{"formula": "SnGaO2F", "sg": "P4mm", "xc": "ML-r²SCAN + spin-orbit coupling", "conduction spin splitting [meV]": 0.1}